Estimates from a network trained on simulations for materials that may not exist (not calculations):

We ran ML-hybrid DFT (HSE06) on triclinic Na2InNpCl6 (P-1) and found that its estimated band gap is 3.52 eV.

We ran ML-r2SCAN+rVV10 with HSE06 band edges on Cu3Au(111) on SiC(110) (zinc blende structure) and found that its electron barrier is 0.64 eV.